Machine-learning estimates, not calculations

Fm-3m ZrC(100) on I4/mmm NbGa3(001) by ML-estimated r2SCAN+rVV10 -> work of separation 2.36 J/m²
I4/m Ti₅Te₄(100)/I4/mmm In(001) junction by ML-estimated r2SCAN+rVV10 -> work of separation 0.76 J/m²
Rh(111) bonded to ζ-Fe2N-structured V₂C(110) by ML-estimated r2SCAN+rVV10 (remark: this method has passed no lab check, and failed one on pairs that react) -> work of separation 5.27 J/m²
Pm3̄m ZrRh₃(100)/P3̄m1 SnSe₂(0001) junction by ML-estimated r2SCAN+rVV10 (remark: this method failed a lab check: work of separation) -> work of separation 2.98 J/m²
Fdd2 Y₃Ge₅(011)/I4̄2d ZnSnP₂(100) junction by ML-estimated r2SCAN+rVV10 (remark: this method failed a lab check: work of separation) -> work of separation 1.16 J/m²
R-3m PdCoO2(01-15) on I-42m Zr3GeO8(001) by ML-estimated r2SCAN+rVV10 (remark: this method failed a lab check: work of separation) -> work of separation 1.67 J/m²
R-3m Y2C(0001) on Pbam Y4C5(010) by ML-estimated r2SCAN+rVV10 -> work of separation 2.72 J/m²
Pm3̄n Mo₃Si(100)/Pm3̄m YZn(110) junction by ML-estimated r2SCAN+rVV10 -> work of separation 3.18 J/m²
I4/mcm Mo₅Si₃(100)/Fm3̄m CdO(100) junction by ML-estimated r2SCAN+rVV10 (remark: this method failed a lab check: work of separation) -> work of separation 2.11 J/m²
Fm3̄m Pb(111)/Fm3̄m TiC(100) junction by ML-estimated r2SCAN+rVV10 -> work of separation 1.32 J/m²
Sc(0001) bonded to V-ended 211 MAX-structured V₂AlC(0001) by ML-estimated r2SCAN+rVV10 (remark: this method has passed no lab check, and failed one on pairs that react) -> work of separation 3.92 J/m²
Pnma Sr₃GeO(100)/Pm3̄m SrZrO₃(110) junction by ML-estimated r2SCAN+rVV10 -> work of separation 0.76 J/m²
P6₃/mmc Zr₂N₂S(0001)/Pna2₁ ZnGeN₂(100) junction by ML-estimated r2SCAN+rVV10 -> work of separation 1.58 J/m²
Pnma PbCl₂(001)/P4₂/mnm MgF₂(100) junction by ML-estimated r2SCAN+rVV10 -> work of separation 0.31 J/m²
P6₃/mmc Ti(101̄1)/I4₁/amd ScVO₄(101) junction by ML-estimated r2SCAN+rVV10 (remark: this method failed a lab check: work of separation) -> work of separation 3.68 J/m²
Ca(001) bonded to BaO-ended cubic perovskite-structured BaTiO₃(001) by ML-estimated r2SCAN+rVV10 (remark: this method failed a lab check: a work of adhesion's change between two substrates) -> work of separation 0.56 J/m²
R-3m PtCoO2(0001) on F-43m InP(111)B by ML-estimated r2SCAN+rVV10 (remark: this method failed a lab check: work of separation) -> work of separation 4.05 J/m²
P63/mmc Zr2InN(0001) on P4/nmm LaOBr(001) by ML-estimated r2SCAN+rVV10 (remark: this method failed a lab check: work of separation) -> work of separation 0.56 J/m²
P6̄2m Pd₂Si(0001)/I4/mmm VNi₃(101) junction by ML-estimated r2SCAN+rVV10 -> work of separation 4.25 J/m²
Im3̄m Nb(111)/F4̄3m GaP(111)A junction by ML-estimated r2SCAN+rVV10 (remark: this method failed a lab check: work of separation) -> work of separation 3.69 J/m²
Pnma Ru2Si(001) on Cmcm TiSi2(010) by ML-estimated r2SCAN+rVV10 -> work of separation 4.02 J/m²
Fm3̄m ZrB₁₂(100)/Pm3̄m YbIn(110) junction by ML-estimated r2SCAN+rVV10 -> work of separation 2.72 J/m²
Cmcm FeAl₆(100)/I4/mmm In(001) junction by ML-estimated r2SCAN+rVV10 -> work of separation 1.29 J/m²
Cmcm TiSi₂(010)/Fd3̄m ScNi₂(110) junction by ML-estimated r2SCAN+rVV10 -> work of separation 4.43 J/m²
P6̄m2 NbN(101̄2)/P6₃mc CdBr₂(0001) [4H polytype] junction by ML-estimated r2SCAN+rVV10 (remark: this method failed a lab check: work of separation) -> work of separation 1.04 J/m²
Pt(001) bonded to FeB-structured TiB(210) by ML-estimated r2SCAN+rVV10 (remark: this method has passed no lab check, and failed one on pairs that react) -> work of separation 5.36 J/m²
P4₂/mnm RuO₂(100)/P4/mmm MnGa(001) junction by ML-estimated r2SCAN+rVV10 -> work of separation 4.14 J/m²
R3̄ CrGeTe₃(0001)/P6₃/mmc InGaO₃(0001) junction by ML-estimated r2SCAN+rVV10 -> work of separation 0.34 J/m²
Ce(111) bonded to zircon-structured YPO₄(100) by ML-estimated r2SCAN+rVV10 (remark: this method failed a lab check: a work of adhesion's change between two substrates) -> work of separation 1.27 J/m²
Pnnm Pd₂B(101)/P6₃/mcm Hf₅Al₃N(101̄0) junction by ML-estimated r2SCAN+rVV10 -> work of separation 3.88 J/m²
Pm-3m YMg(111) on C2/m Ta2Te3(20-1) by ML-estimated r2SCAN+rVV10 -> work of separation 1.5 J/m²
Pm3̄m SrHg(100)/R3̄m Ca₂PI(101̄4) junction by ML-estimated r2SCAN+rVV10 (remark: this method failed a lab check: work of separation) -> work of separation 0.65 J/m²